Ba<sub>2</sub>Cd<sub>4</sub>O<sub>9</sub>Sr [R3, rhombohedral] by ML-r²SCAN → r2SCAN electronic dielectric constant 4.84